Predictions of a model fitted to DFT (not first-principles results):

When Al3Nb in contact with a-Al2O3 is calculated with ML-r2SCAN (remark: a learned potential made the glass), the unrelaxed work of adhesion is 1.5 J m-2.